Within ML-r²SCAN+rVV10, AuGeTe (Pca21, no. 29) is found to have a G of 26.0 GPa.

Within ML-r²SCAN+rVV10, LiInHfTeSe6 (C2) is found to have a G of 19.3 GPa.

Within ML-r²SCAN, Pd8Sb2Ge (C2/m, no. 12) is found to have a G of 31.5 GPa.

Ti2CuGe4 (Cmcm) was studied in ML-LDA, where its G equals 88 GPa.

Within ML-r²SCAN+rVV10, La2CdPb5 (I4/mmm) is found to have a G of 21.9 GPa.

Mo3GeSi5 (Fmm2) was studied in ML-r²SCAN, where its G equals 172 GPa.

Within ML-r²SCAN, MgGa3Al (Cmce, no. 64) is found to have a G of 23.9 GPa.

MgCd2Se3 (I-4m2, no. 119) was studied in ML-r²SCAN+rVV10, where its G equals 15.2 GPa.

Within ML-r²SCAN, Mg12ZrTa3Mn2C18 (Cm) is found to have a G of 78 GPa.

Within ML-r²SCAN, KGeO(AsO4) (Cmce, no. 64) is found to have a G of 48.0 GPa.

Within ML-r²SCAN+rVV10, La8Bi3Au4Se9 (Pmma, no. 51) is found to have a G of 31.6 GPa.

ScTiMn2Si4 (R-3m) was studied in ML-r²SCAN, where its G equals 95 GPa.